The numbers that follow are not calculations or measurements: all are machine-learned estimates of what the specified method would give. Some random noise has been added.

We consider V3Rh on Ge(111) with an extra Au atom between lattice sites at the interface (remark: an idealized interface), for which the estimated r2SCAN segregation energy per atom (most stable interface position minus a position inside the semiconductor) is -3.1 eV.
Applied to C at an interstitial site placed at the Sc-on-Ge(111) interface (remark: an idealized interface), estimated r2SCAN gives the segregation energy per atom (most stable interface position minus a position inside the semiconductor) as -3.8 eV.
Note that the estimated HSE06 interstitial trapping energy for a single H interstitial added to the vacancy-centred Se4V cluster in silicon (remark: all defects neutral) is 1.1 eV.
If you need the defect-pair binding energy for an extra H atom between lattice sites as a nearest neighbour of the Cr_Si substitutional defect in silicon (remark: all defects neutral), estimated HSE06 gives about 2.1 eV.
Within the estimated r2SCAN approximation, the interfacial segregation energy (energy at the preferred interface site, taking the semiconductor interior as zero) for a single N interstitial in the interfacial region of Pt (fcc)/Ge(111) (remark: an idealized interface) takes the value -1.7 eV.
Density functional theory with estimated HSE06 puts the defect-defect binding energy for one Li atom in an interstitial position with a single As atom replacing Se as its nearest neighbour in bulk 2H-WSe2 (remark: all defects neutral) at 1.2 eV.
The table lists the estimated r2SCAN segregation energy (energy change on moving the dopant from inside the semiconductor to its most stable interface site) for amorphous Sc2O3 on Si3Ge(001) with Se on the Si sublattice at the interface (remark: an idealized interface; a learned potential made the glass) as about -1.55 eV.
We report the estimated r2SCAN relaxed separation work for an overlayer of TiN(001) on monazite-type LaPO4(010) with B at 0.33 monolayer coverage at the buried interface (remark: not checked against measurements) as 0.62 J/m2.
If you need the association energy (energy released on pairing, with all species neutral) for Cr occupying one Si site paired with substitutional Se on the Si site at nearest-neighbour distance in Si, estimated HSE06 gives 2.5 eV.
With estimated r2SCAN, the work of separation for the Zn(0001)/W2C(101) (ζ-Fe2N structure) stack with a sheet density of 5.9e14 Mg atoms per cm² between the layers (remark: not checked against measurements) is 1.8 J/m².
The table lists the estimated HSE06 defect-pair binding energy (all species neutral, positive for attraction) for the nearest-neighbour configuration of a single Sb atom replacing C and interstitial Pd in 4H-SiC as 1.01 eV.
Our estimated HSE06 estimate of the pair dissociation energy (energy needed to split the neutral pair into isolated neutral defects) for a single Zn atom replacing Ge adjacent to an extra Hf atom between lattice sites in SiGe is about 1.89 eV.
System: a vacancy with one As on neighbouring lattice sites in germanium after capturing the Ag_i defect; functional: estimated HSE06; trapping energy (energy released when the neutral cluster binds one more neutral interstitial): about 3.5 eV.
For the relaxed interfacial work of separation for the Re(0001)/CrB-type VB(111) boundary decorated with 4.8 atoms of S per square nanometre (remark: not checked against measurements), the estimated r2SCAN value is about 2.2 J/m².
Going by estimated r2SCAN, the relaxed interfacial work of separation for TiN(110) (rock salt structure) covered first with 9.2 C atoms per square nanometre and then with Cr(110) (remark: not checked against measurements) should be 3.0 J/m2.
If you need the pair stabilization energy (energy saved by combining two neutral defects into a neutral complex) for one Zr atom in place of a host In atom paired with one B atom in an interstitial position at nearest-neighbour distance in InGaAs2, estimated HSE06 gives 0.6 eV.
For Nb(110) on Ti2N(111) (anti-rutile structure) with Zr at a coverage of 0.62 ML trapped beneath the film (remark: not checked against measurements), the impurity-modified work of separation expected from estimated r2SCAN is about 2.2 J/m².
